Rough figures, taken from calculations and perturbed at random

{"formula": "Hf0.5Zr0.5O2 in hafnia's polar orthorhombic form, with Hf and Zr in alternate (001) planes", "case": "single H interstitial with a vacancy left by a missing Hf atom as its nearest neighbour", "xc": "approximate HSE06", "remark": "the host may rearrange around v_Hf–H_i(+1); the host may rearrange around v_Hf–H_i(0)", "+1/0 thermodynamic level below the CBM [eV]": 4.14}
{"formula": "β-Si3N4", "case": "Mg on Si's site next to O on N's site", "xc": "approximate HSE06", "+1/0 thermodynamic level below the CBM [eV]": 5.27}
{"formula": "diamond cubic Si", "sg": "Fd-3m", "case": "C-on-Si substitution and a single Bi atom replacing Si side by side", "xc": "approximate HSE06", "+1/0 thermodynamic level below the CBM [eV]": 0.34}
{"formula": "monoclinic HfO2", "case": "Zr replacing a Hf atom beside substitutional Ta on the Hf sublattice", "xc": "approximate HSE06", "CBM-referenced depth of ε(+1/0) [eV]": 1.07}
{"formula": "zinc-blende SiGe", "sg": "F-43m", "case": "1NN complex of substitutional P on the Si site with a single P atom replacing Ge, an ordered alloy", "xc": "approximate HSE06", "remark": "P_Ge–P_Si(+2) can rearrange into a lower defect; P_Ge–P_Si can rearrange into a lower defect", "+2/+1 transition level relative to the CBM (downward) [eV]": 0.09}
{"formula": "α-quartz SiO2", "sg": "P3221", "case": "complex of a N_O substitution and substitutional zirconium on the silicon sublattice", "xc": "approximate HSE06", "transition level below conduction band (+2/+1) [eV]": 6.15}
{"formula": "hexagonal La2O3", "case": "Zr on La's site", "xc": "approximate HSE06", "transition level below conduction band (+1/-1) [eV]": 0.55}
{"formula": "cubic In2O3", "case": "complex of Zn substituting for In and Zn occupying one In site at nearest-neighbour separation", "xc": "approximate HSE06", "energy of the 0/-2 transition below the conduction band bottom [eV]": 0.91}
{"formula": "monoclinic Ga2O3", "case": "Fe_Ga substitution paired with Hf in place of one Ga atom", "xc": "approximate HSE06", "distance of the +1/0 level below the conduction band [eV]": 1.38}
{"formula": "α-quartz GeO2", "sg": "P3121", "case": "empty Ge lattice site and a vacant O site on neighbouring sites", "xc": "approximate HSE06", "remark": "the host may rearrange around v_Ge–v_O(0); v_Ge–v_O(0) may not be converged; v_Ge–v_O can rearrange into a lower defect", "0/-2 transition level relative to the CBM (downward) [eV]": 1.4}